Approximate values from a learned model for real and hypothetical materials (not first-principles results)

When orthorhombic ordered Ca₀.₅Ba₀.₅O (Pmm2, orthorhombic) is calculated with ML-HSE06 hybrid DFT, the predicted smallest direct gap including spin–orbit coupling (SOC) is 4.05 eV.
We ran ML-r2SCAN meta-GGA on Cu3SnP7 (P21/m) and found that its predicted smallest direct gap including spin–orbit coupling (SOC) is 0.88 eV.
When Sr6Gd12Al12O41 (Cm) is calculated with ML-r2SCAN meta-GGA, the predicted smallest direct gap including spin–orbit coupling (SOC) is 1.64 eV.
When Cu2GeO4 (Fddd) is calculated with ML-HSE06 hybrid DFT, the predicted smallest direct gap including spin–orbit coupling (SOC) is 3.63 eV.